Surrogate-model predictions

[ML-r²SCAN+rVV10] monoclinic ZnSiO3(100) covered by cubic PtIn2(111) (remark: this method failed a lab check: work of separation): work of separation = 1.33 J m-2
[ML-r²SCAN+rVV10] Pt3Sn(111)/MgF2(110) interface (remark: this method failed a lab check: a work of adhesion's change between two substrates): work of separation = 0.52 J m-2
[ML-r²SCAN+rVV10] orthorhombic Ni2Si(001) covered by orthorhombic Y4C5(010): work of separation = 3.34 J m-2
[ML-r²SCAN+rVV10] rhombohedral YI3(0001) covered by hexagonal V2AlC(0001) (remark: this method failed a lab check: work of separation): work of separation = 0.8 J m-2
[ML-r²SCAN+rVV10] cubic PbTe(110) covered by tetragonal CdZnTe2(112) [zincblende (110)]: work of separation = 0.67 J m-2
[ML-r²SCAN+rVV10] R-3m Sb(0001) on R-3m KSmS2(0001) (remark: this method failed a lab check: work of separation): work of separation = 0.17 J m-2
[ML-r²SCAN+rVV10] cubic ScPt3(100) covered by rhombohedral PdCoO2(01-15): work of separation = 3.14 J m-2
[ML-r²SCAN+rVV10] trigonal MgAl2C2(10-11) covered by cubic AgBr(100): work of separation = 0.93 J m-2